{"formula": "LaTi2Cu2", "sg": "P4/mbm, No. 127", "xc": "ML-r²SCAN", "650 nm reflectance [%]": 58.6}
{"formula": "Zr2Ti3Pd", "sg": "P-1, No. 2", "xc": "ML-r²SCAN", "650 nm reflectance [%]": 60.7}
{"formula": "Tl2Sc4N3", "sg": "P-3m1, No. 164", "xc": "ML-r²SCAN", "650 nm reflectance [%]": 50.6}
{"formula": "Y4In2NiSe", "sg": "Pmma, No. 51", "xc": "ML-r²SCAN", "650 nm reflectance [%]": 48.5}
{"formula": "CaSnP4Pd4", "sg": "P4/mmm", "xc": "ML-r²SCAN", "650 nm reflectance [%]": 48.4}
{"formula": "Zr4GeC2N", "sg": "P-6m2, No. 187", "xc": "ML-r²SCAN", "650 nm reflectance [%]": 52.5}
{"formula": "La3Mg4In4", "sg": "Immm, No. 71", "xc": "ML-r²SCAN", "650 nm reflectance [%]": 59.1}
{"formula": "Sc2CuAu", "sg": "Pmc21", "xc": "ML-r²SCAN", "650 nm reflectance [%]": 56.7}